{"compound": "Li₈Mn₄O₁₁", "space_group": "P1", "method": "ML-r2SCAN+U+rVV10", "hole effective mass [mₑ]": 13.2}
{"compound": "Nb₂MoO₈", "space_group": "Cm", "method": "ML-r2SCAN+rVV10", "hole effective mass [mₑ]": 3.4}
{"compound": "NaLu(SO4)2", "space_group": "P21/m", "method": "ML-r2SCAN", "hole effective mass [mₑ]": 5.9}
{"compound": "Rb₂NaNpCl₆", "space_group": "P2₁/c", "method": "ML-r2SCAN+U", "hole effective mass [mₑ]": 34}